Machine-learning estimates, not calculations

Within ML-r2SCAN+rVV10, a film of CuPd(110) on rock salt-structured KCl(110) (remark: this method failed a lab check: a work of adhesion's change between two substrates) is found to have a work of separation of 0.6 J/m2.
LuS(100) grown on PdGe(011) was studied in ML-r2SCAN+rVV10, where its work of separation equals 1.8 J/m2.
Within ML-r2SCAN+rVV10, SrTl(100) grown on In₄Se₃(100) (remark: this method failed a lab check: work of separation) is found to have a work of separation of 1.9 J/m2.
Within ML-r2SCAN+rVV10, hexagonal C(0001) grown on BaH₂(001) (remark: this method failed a lab check: work of separation) is found to have a work of separation of 0.4 J/m2.
PtAl(110) grown on LaCu₂(101̄1) was studied in ML-r2SCAN+rVV10, where its work of separation equals 2.9 J/m2.
Mg₂Sn(110) grown on Rb₂PtCl₆(100) was studied in ML-r2SCAN+rVV10, where its work of separation equals 0.6 J/m2.
Within ML-r2SCAN+rVV10, Ni₃Se₂(112̄0) grown on cubic ZrO₂(110) (remark: this method failed a lab check: work of separation) is found to have a work of separation of 1.8 J/m2.
Within ML-r2SCAN+rVV10, TiO₂(101) [I4₁/amd] grown on Sr₂PdO₃(001) is found to have a work of separation of 1.1 J/m2.